Estimated by a model fitted to DFT

When the Hf3Al3C5(0001)/HfB2(10-11) interface is calculated with ML-r²SCAN+rVV10, the work of separation W_sep is 3.07 J/m².
We ran ML-r²SCAN+rVV10 on Ga(010) on LiAlO2(100) (γ-LiAlO2 structure) (remark: this method failed a lab check: a work of adhesion's change between two substrates) and found that its work of separation W_sep is 0.35 J/m².
We ran ML-r²SCAN+rVV10 on the Li2Se(110)/tetragonal BaTiO3(100) interface and found that its work of separation W_sep is 1.01 J/m².
We ran ML-r²SCAN+rVV10 on Pa-3 PdSb2(111) on Pm-3m ScRh3(111) and found that its work of separation W_sep is 2.94 J/m².
We ran ML-r²SCAN+rVV10 on the CuAu3(100)/CuScO2(11-20) interface (remark: this method failed a lab check: work of separation) and found that its work of separation W_sep is 1.31 J/m².
We ran ML-r²SCAN+rVV10 on the HfB2(0001)/Ba3Nb2O8(01-12) interface (remark: this method failed a lab check: work of separation) and found that its work of separation W_sep is 1.5 J/m².
When Ti(0001)/Sr-terminated SrVO3(001) is calculated with ML-r²SCAN+rVV10 (remark: this method has passed no lab check, and failed one on pairs that react), the work of separation W_sep is 1.77 J/m².
When the TiO(201)/BaSnO3(110) interface is calculated with ML-r²SCAN+rVV10 (remark: this method failed a lab check: work of separation), the work of separation W_sep is 3.32 J/m².
We ran ML-r²SCAN+rVV10 on I4/m Ti4O5(001) on P-62m Pt2Ge(10-11) and found that its work of separation W_sep is 2.55 J/m².
When the Na(111)/YPt3(111) interface is calculated with ML-r²SCAN+rVV10, the work of separation W_sep is 1.65 J/m².
We ran ML-r²SCAN+rVV10 on the Co2FeGa(111)/cubic ZrO2(111) interface (remark: this method failed a lab check: work of separation) and found that its work of separation W_sep is 1.81 J/m².
We ran ML-r²SCAN+rVV10 on the PdCu3(110)/AgCoO2(10-10) interface (remark: this method failed a lab check: work of separation) and found that its work of separation W_sep is 1.68 J/m².
When Ce(111)/β-gallia-type Ga2O3(100) is calculated with ML-r²SCAN+rVV10 (remark: this method failed a lab check: a work of adhesion's change between two substrates), the work of separation W_sep is 1.53 J/m².
When the Ag4SiO4(101)/GeSb2Te4(0001) interface is calculated with ML-r²SCAN+rVV10, the work of separation W_sep is 0.79 J/m².
We ran ML-r²SCAN+rVV10 on the SrNbO3(100)/IrO2(100) interface and found that its work of separation W_sep is 3.93 J/m².
We ran ML-r²SCAN+rVV10 on Pa-3 PdAs2(100) on Pnma NiSi(111) and found that its work of separation W_sep is 2.23 J/m².
When the YSe(100)/Sc2C(0001) interface is calculated with ML-r²SCAN+rVV10, the work of separation W_sep is 1.47 J/m².
When the Fe2B(001)/HfN(100) interface is calculated with ML-r²SCAN+rVV10, the work of separation W_sep is 3.07 J/m².
When the Ni3Sn4(001)/SrN6(011) interface is calculated with ML-r²SCAN+rVV10 (remark: this method failed a lab check: work of separation), the work of separation W_sep is 0.58 J/m².
When the Ba2ZrO4(001)/CuGaO2(01-12) interface is calculated with ML-r²SCAN+rVV10, the work of separation W_sep is 1.02 J/m².
We ran ML-r²SCAN+rVV10 on Pm-3m HfIr3(100) on Pm-3m SrTiO3(100) (remark: this method failed a lab check: work of separation) and found that its work of separation W_sep is 3.24 J/m².
We ran ML-r²SCAN+rVV10 on the Ge(100)/ThOS(001) interface and found that its work of separation W_sep is 0.95 J/m².
When the SrGa4O7(100)/Ba3In2O6(001) interface is calculated with ML-r²SCAN+rVV10, the work of separation W_sep is 1.58 J/m².
When Fd-3m Si(100) on P-3m1 BaMg2P2(0001) is calculated with ML-r²SCAN+rVV10, the work of separation W_sep is 1.33 J/m².
When the Th(110)/YAlO3(110) interface is calculated with ML-r²SCAN+rVV10 (remark: this method failed a lab check: work of separation), the work of separation W_sep is 1.7 J/m².
We ran ML-r²SCAN+rVV10 on the RbLuO2(0001)/GaGeTe(0001) interface and found that its work of separation W_sep is 0.23 J/m².
When C2/m Pt3Si(11-1) on Pm-3m BaMoO3(100) is calculated with ML-r²SCAN+rVV10, the work of separation W_sep is 1.78 J/m².
We ran ML-r²SCAN+rVV10 on the Ta2C(0001)/Co2AlSi2(11-20) interface and found that its work of separation W_sep is 4.63 J/m².
We ran ML-r²SCAN+rVV10 on Fm-3m K2PdCl6(110) on R-3m AgInO2(01-12) and found that its work of separation W_sep is 0.45 J/m².
When the Cu(110)/LaPd3(100) interface is calculated with ML-r²SCAN+rVV10, the work of separation W_sep is 3.43 J/m².
When P4/mbm Ta3B2(110) on I4/mcm TiSb2(101) is calculated with ML-r²SCAN+rVV10, the work of separation W_sep is 3.55 J/m².
We ran ML-r²SCAN+rVV10 on the Rh(111)/SrPd5(10-10) interface and found that its work of separation W_sep is 3.44 J/m².